{"compound": "SrCr6SiB3", "space_group": "P-6m2", "method": "ML-DFT-r2SCAN", "real part of the dielectric function at 633 nm": 5.0}